Machine-learning estimates, not calculations

Crystal & Method & W$_{sep}$ [J/m²] \\
\hline
P-3m1 MgCl2(0001) on P4/nmm BaHBr(001) & ML-estimated r²SCAN+rVV10 & 0.2 \\
film of B2 SmRh(100) on inverse perovskite Ti$_3$AlN(111) & ML-estimated r²SCAN+rVV10 & 4.3 \\